Machine-learning estimates, not calculations

surrogate r2SCAN+rVV10 run on cubic Laves phase PrMg2(110)/body-centered cubic Mo(110) stack finished: interfacial work of separation = 3.06 J/m^2
surrogate r2SCAN+rVV10 run on B1 KF(100)/cubic FeS2(100) stack finished: interfacial work of separation = 0.35 J/m^2
surrogate r2SCAN+rVV10 run on Au(111)/IrO2(100) (rutile structure) stack (remark: this method has passed no lab check, and failed one on pairs that react) finished: interfacial work of separation = 1.6 J/m^2
surrogate r2SCAN+rVV10 run on Fm-3m NdSb(100) on I41/amd Mo2N(001) finished: interfacial work of separation = 1.8 J/m^2
surrogate r2SCAN+rVV10 run on hexagonal Sm(0001)/A15 Nb3Au(100) stack finished: interfacial work of separation = 3.16 J/m^2
surrogate r2SCAN+rVV10 run on cubic NiAl(110)/orthorhombic Zr3AlN(001) stack finished: interfacial work of separation = 3.12 J/m^2
surrogate r2SCAN+rVV10 run on P63/mmc MoS2(0001) on Pnma BaCO3(001) finished: interfacial work of separation = 0.28 J/m^2
surrogate r2SCAN+rVV10 run on rhombohedral KLaO2(0001)/hexagonal LaSeF(10-12) stack finished: interfacial work of separation = 0.4 J/m^2
surrogate r2SCAN+rVV10 run on orthorhombic BaPd(010)/hexagonal CdSe(10-10) stack (remark: this method failed a lab check: work of separation) finished: interfacial work of separation = 1.41 J/m^2
surrogate r2SCAN+rVV10 run on L12 ThRh3(110)/tetragonal TiH2(101) stack finished: interfacial work of separation = 3.51 J/m^2
surrogate r2SCAN+rVV10 run on tetragonal ZnSnAs2(110)/tetragonal SrS2(112) stack finished: interfacial work of separation = 0.88 J/m^2
surrogate r2SCAN+rVV10 run on cubic PbSe(111)/cubic GaSb(111)A stack finished: interfacial work of separation = 0.7 J/m^2
surrogate r2SCAN+rVV10 run on Pca21 ZrO2(110) on Fm-3m KI(110) finished: interfacial work of separation = 0.68 J/m^2
surrogate r2SCAN+rVV10 run on orthorhombic GeS(001)/cubic SrF2(111) stack finished: interfacial work of separation = 0.2 J/m^2
surrogate r2SCAN+rVV10 run on cubic YZn(111)/D0a Cu3Al(100) stack finished: interfacial work of separation = 2.7 J/m^2
surrogate r2SCAN+rVV10 run on tetragonal Mo5Si3(101)/hexagonal Zr(0001) stack finished: interfacial work of separation = 4.43 J/m^2
surrogate r2SCAN+rVV10 run on hexagonal Mg(0001)/trigonal Ta2C(01-11) stack finished: interfacial work of separation = 2.59 J/m^2
surrogate r2SCAN+rVV10 run on Pm-3m HoTl(110) on F-43m ZnTe(110) (remark: this method failed a lab check: work of separation) finished: interfacial work of separation = 1.12 J/m^2
surrogate r2SCAN+rVV10 run on Fe(110) on LaGaO3(010) (orthorhombic perovskite structure) (remark: this method failed a lab check: a work of adhesion's change between two substrates) finished: interfacial work of separation = 2.29 J/m^2
surrogate r2SCAN+rVV10 run on cubic RhSi(100)/orthorhombic SrZnO2(101) stack (remark: this method failed a lab check: work of separation) finished: interfacial work of separation = 1.34 J/m^2
surrogate r2SCAN+rVV10 run on B2 LiTl(100)/rutile-type IrO2(101) stack finished: interfacial work of separation = 3.05 J/m^2
surrogate r2SCAN+rVV10 run on hexagonal Nb3Te4(10-10)/rhombohedral GeTe(11-20) stack (remark: this method failed a lab check: work of separation) finished: interfacial work of separation = 1.01 J/m^2
surrogate r2SCAN+rVV10 run on CsCl-type ErMg(111)/L12 ScRh3(100) stack finished: interfacial work of separation = 4.2 J/m^2
surrogate r2SCAN+rVV10 run on hexagonal ScB2(10-11)/half-Heusler YPtSb(100) stack (remark: this method failed a lab check: work of separation) finished: interfacial work of separation = 2.62 J/m^2
surrogate r2SCAN+rVV10 run on Na(110)/ZrO2(001) (tetragonal zirconia structure) stack (remark: this method failed a lab check: a work of adhesion's change between two substrates) finished: interfacial work of separation = 0.75 J/m^2
surrogate r2SCAN+rVV10 run on P-3m1 SnSe2(0001) on R-3m B(10-11) finished: interfacial work of separation = 1.81 J/m^2
surrogate r2SCAN+rVV10 run on Ba(110)/TiSi2(001) (C54 structure) stack (remark: this method has passed no lab check, and failed one on pairs that react) finished: interfacial work of separation = 1.63 J/m^2
surrogate r2SCAN+rVV10 run on fcc Cu(100)/trigonal CaMg2N2(0001) stack (remark: this method failed a lab check: work of separation) finished: interfacial work of separation = 1.34 J/m^2
surrogate r2SCAN+rVV10 run on tetragonal TaTe4(100)/hexagonal YSi2(11-20) stack finished: interfacial work of separation = 0.65 J/m^2
surrogate r2SCAN+rVV10 run on TaN(10-10) (P-6m2)/cubic YPd3(111) stack finished: interfacial work of separation = 2.19 J/m^2
surrogate r2SCAN+rVV10 run on Pm-3m CuAu3(110) on Cmce BaB2Se6(001) (remark: this method failed a lab check: work of separation) finished: interfacial work of separation = 0.88 J/m^2
surrogate r2SCAN+rVV10 run on tetragonal Nb5Se4(110)/fcc Cu(100) stack finished: interfacial work of separation = 1.59 J/m^2